Learned estimates of DFT results for known or invented materials (not calculations).

[ML-HSE06] gallium arsenide (GaAs) (space group F-43m), Fe atom occupying a Ga lattice site (remark: further charges may be stable): (0/-1) acceptor level above the valence band = 0.47 eV
[ML-HSE06] KCu3Te2 (space group C2/m), Sb atom occupying a Te lattice site (remark: further charges may be stable): (0/-1) acceptor level above the valence band = 0.07 eV
[ML-HSE06] Si2Se3S (space group Cm), F on S's site (remark: further charges may be stable): (0/-1) acceptor level above the valence band = 2.01 eV
[ML-r²SCAN with HSE06 band edges] BaY4Si5O17 (space group P21/m), Mg atom occupying an Y lattice site (remark: further charges may be stable): (0/-1) acceptor level above the valence band = 1.71 eV